Rough figures, taken from calculations and perturbed at random.

For a trigonal SiTe2(0001)/trigonal PtS2(0001) Schottky contact (remark: this method failed a lab check: a barrier's change between two metals on one substrate), we find the approximate r²SCAN+rVV10 with HSE06 band edges EF − Ev at the interface to be 1.27 eV.
For Hf vacancy in monoclinic HfO2 (P21/c) (remark: the host may rearrange around v_Hf(0); the host may rearrange around v_Hf(-1)), we find the approximate PBE0 acceptor ionization energy (0/−1) to be 1.99 eV.
At the approximate r2SCAN level, the work of separation with slabs frozen at the interface geometry for the a-Al2O3/Cd3Y interface (remark: a learned potential made the glass) is about 2.06 J m-2.
In this work, the migration energy barrier Em parallel to the (0 0 1) plane for interstitial cobalt (Co_i) diffusion in GaN (P6_3mc, wurtzite, q = +2, unpaired electrons: 3) at the approximate HSE06 level is 1.19 eV.
For the free energy of grain boundary segregation of Co-doped Mo at 700 K, approximate r2SCAN yields about -1.11 eV.
Within approximate r²SCAN+rVV10 with HSE06 band edges, the CBO (AgAlSe2 − Si) for cubic Si(111) with a tetragonal AgAlSe2(110) overlayer comes to about -0.6 eV.
The approximate r2SCAN work of separation with slabs frozen at the interface geometry for the a-SiO2/Nb3Ba interface (remark: a learned potential made the glass) is 2.33 J m-2.
The table lists the approximate r2SCAN relative energy of the most stable configuration found at 4.77 Å separation (q = +2, closest pair set to zero) for the fluorine-niobium pair (F_O–Nb_Hf) in monoclinic HfO2 as about -0.21 eV.
Approximate PBE0 (+5/+4) thermodynamic transition level above the valence band edge for Fe on Ga's site next to N on O's site in beta-Ga2O3 (C2/m) (remark: the host may rearrange around Fe_Ga–N_O(+5); Fe_Ga–N_O(+5) may not be converged; the host may rearrange around Fe_Ga–N_O(+4); Fe_Ga–N_O(+4) may not be converged): about 0.75 eV.
Checked the approximate HSE06 with spin–orbit coupling CBO (In0.625Ga0.375As − AlSb) for the interface of AlSb with In0.625Ga0.375As, pseudomorphic on InAs(001) and got -1.19 eV.
